Output of a DFT surrogate for known or invented materials (not calculations)

| Compound | Functional | Remark | ΔE_c (second layer relative to the first layer) [eV] |
|---|---|---|---|
| InxGa1−xSb (x = 0.3125)/In0.3125Al0.6875As0.625P0.375 heterojunction (substrate: GaSb(001)) | ML-HSE06 + SOC | this method failed a lab check | 0.03 |
| In0.5Ga0.5As/Zn0.625Cd0.375S on GaAs(001) | ML-HSE06 + SOC | this method failed a lab check | 0.28 |
| HgxCd1−xTe (x = 0.5)/ZnxMg1−xTe (x = 0.1875) heterojunction (substrate: CdTe(001)) | ML-HSE06 + SOC | this method failed a lab check | 1.43 |
| ZnxCd1−xTe (x = 0.0625)/CdTe heterojunction (substrate: CdTe(001)) | ML-HSE06 + SOC | this method failed a lab check | -0.01 |
| Ge/Si0.75Ge0.21875Sn0.03125 heterojunction (substrate: Si0.75Ge0.25(001)) | ML-HSE06 + SOC | this method failed a lab check | -0.34 |
| In0.6875Ga0.3125As0.3125P0.6875/In0.1875Al0.25Ga0.5625As0.875Sb0.125 heterojunction (substrate: InP(110)) | ML-HSE06 + SOC | this method failed a lab check | 0.14 |
| ZnSe/Si0.375Ge0.625 on Ge(001) | ML-HSE06 + SOC | this method failed a lab check | -0.14 |
| InxGa1−xP (x = 0.3125)/Si0.375Ge0.59375Sn0.03125 heterojunction (substrate: Ge(110)) | ML-HSE06 + SOC | this method failed a lab check | -0.29 |